Approximate values from a learned model.

ML-r2SCAN run on orthorhombic K2Li2ZrS4 (Cmc2_1, orthorhombic) finished: εs = 10.1